{"formula": "SrSc2Se2S2", "sg": "Cmcm, no. 63", "xc": "ML-r2SCAN meta-GGA", "electron effective mass [m0]": 0.68}
{"formula": "PbTiO3/K0.5Na0.5TaO3 heterostructure on a (001) K0.5Ag0.5SbO3 substrate", "xc": "an ML model of a dielectric-dependent hybrid + spin-orbit coupling", "remark": "this method failed a lab check", "conduction band offset of K0.5Na0.5TaO3 with respect to PbTiO3 [eV]": 0.27}
{"formula": "In0.875Al0.125As/Hg0.1875Zn0.5625Cd0.125Mg0.125Se heterostructure on a (001) GaAs substrate", "xc": "ML-HSE06 + spin-orbit coupling", "remark": "this method failed a lab check", "valence band offset of In0.875Al0.125As with respect to Hg0.1875Zn0.5625Cd0.125Mg0.125Se [eV]": 0.92}
{"formula": "Sr4BaFe2O6S2", "sg": "P-4m2, no. 115", "xc": "ML-r2SCAN meta-GGA", "bulk elastic modulus [GPa]": 82}
{"formula": "silicon titanium lanthanum oxide glass (Si0.59Ti0.33La0.08O1.96)", "xc": "an ML model of a learned potential", "dens. [g/cm^3]": 3.00}
{"formula": "In0.375Al0.1875Ga0.4375Sb/Zn0.5Cd0.5Se0.5625Te0.4375 heterostructure on a (001) In0.375Al0.625As substrate", "xc": "ML-HSE06 + spin-orbit coupling", "remark": "this method failed a lab check", "valence band offset of In0.375Al0.1875Ga0.4375Sb with respect to Zn0.5Cd0.5Se0.5625Te0.4375 [eV]": 1.26}
{"formula": "Mg7Co7RePt3", "sg": "P-31m, no. 162", "xc": "ML-r²SCAN, quasi-harmonic to first order", "r²SCAN orientation-averaged coefficient of linear thermal expansion at room temperature [ppm/°C]": 12.7}
{"formula": "strontium barium silicon bismuth oxide glass (Sr0.56Ba0.3Si0.08Bi0.06O1.11)", "xc": "ML-r²SCAN with HSE06's shift", "remark": "a learned potential made the glass; this method failed a lab check", "estimated Tauc gap [eV]": 3.38}
{"formula": "C8H16MnN6O8", "sg": "P2_1/c, no. 14", "xc": "ML-r2SCAN meta-GGA", "ε∞ (r2SCAN)": 2.61}
{"formula": "amorphous Ge49Si40Ca11 oxide", "xc": "ML-r²SCAN+rVV10", "remark": "a learned potential made the glass", "modulus of elasticity [GPa]": 57}
{"formula": "CsCOF4H", "sg": "P-1", "case": "(001) surface, from the bulk band edges", "xc": "ML-HSE06 hybrid DFT", "E_vac − E_VBM [eV]": 8.64}
{"formula": "Tl2MgSiSe4", "sg": "I-42m", "xc": "ML-G0W0 with spin-orbit coupling", "estimated VBM–CBM gap [eV]": 1.70}
{"formula": "Ni(111) in contact with SnO2(101) (rutile structure)", "xc": "ML-r²SCAN+rVV10 with HSE06 band edges", "Ec − EF at the interface [eV]": 0.05}
{"formula": "ScPdZn2", "sg": "Cmcm, no. 63", "case": "neutral missing Sc atom, Sc-rich limit", "xc": "ML-r2SCAN meta-GGA", "defect formation enthalpy ΔHf [eV]": 2.85}
{"formula": "Ir3RhCu2", "sg": "Pmmm", "xc": "ML-r2SCAN meta-GGA", "estimated VBM–CBM gap [eV]": 0.00}
{"formula": "FeS2(100) with a NiSi2(110) overlayer", "xc": "ML-r²SCAN+rVV10 with HSE06 band edges", "remark": "this method failed a lab check", "Ec − EF at the interface [eV]": 0.36}
{"formula": "K4PdZr4O16(101) surface", "sg": "I4_1/a, no. 88", "xc": "ML-r2SCAN meta-GGA", "E_vac − E_VBM [eV]": 4.80}
{"formula": "CaSb2O6(11-20) with a CuSe2(010) overlayer", "xc": "ML-r²SCAN+rVV10 with HSE06 band edges", "remark": "this method failed a lab check", "Ec − EF at the interface [eV]": 1.57}
{"formula": "Cu2TaS3", "sg": "R-3m, no. 166", "xc": "ML-r2SCAN meta-GGA", "estimated VBM–CBM gap [eV]": 0.00}
{"formula": "Ti4Sn3", "sg": "P6_3/m, no. 176", "xc": "ML-r2SCAN meta-GGA", "estimated VBM–CBM gap [eV]": 0.00}
{"formula": "LaHf4Ga8", "sg": "I4/mmm, no. 139", "xc": "ML-r2SCAN meta-GGA", "ΔEf [eV atom⁻¹]": -0.51}
{"formula": "Ba3ZnInSbP2", "sg": "R3c, no. 161", "xc": "ML-r²SCAN+rVV10", "remark": "without LO-TO splitting", "highest Γ-point phonon frequency [1/cm]": 290}
{"formula": "Na3Sn2ClF6", "sg": "R-3c", "xc": "ML-r2SCAN meta-GGA", "high-frequency dielectric constant": 2.76}
{"formula": "EuPtIn(100) surface", "sg": "Pnma, no. 62", "xc": "ML-r2SCAN meta-GGA", "E_vac − EF [eV]": 2.57}
{"formula": "CdS(0001) covered by ZrNi2Si2", "xc": "ML-r2SCAN meta-GGA", "γ_int [J/m2]": 0.21}
{"formula": "SrThAs2", "sg": "R-3m", "xc": "ML-r²SCAN+rVV10", "electron effective mass [m0]": 0.31}
{"formula": "TiReB2", "sg": "Amm2, no. 38", "xc": "ML-r2SCAN meta-GGA", "ρ(300 K) [μΩ cm]": 19.6}
{"formula": "In3LuP4(210) surface", "sg": "P-43m, no. 215", "case": "from the bulk band edges", "xc": "ML-HSE06 hybrid DFT", "E_vac − E_VBM [eV]": 5.29}
{"formula": "MnCr2PO8", "sg": "Cmmm, no. 65", "xc": "ML-r²SCAN+U", "plasma frequency ωp [eV]": 1.37}
{"formula": "Na2SrTiS4", "sg": "P-1", "xc": "ML-r²SCAN+rVV10", "estimated VBM–CBM gap [eV]": 2.49}
{"formula": "MnHf4Ta3O8", "sg": "R-3m, no. 166", "xc": "ML-r2SCAN meta-GGA", "plasma frequency ωp [eV]": 3.12}
{"formula": "BaAlF5", "sg": "C2/c", "case": "interstitial Ba", "xc": "ML-HSE06 hybrid DFT", "remark": "further charges may be stable", "(1+/0) level relative to the valence band maximum [eV]": 8.18}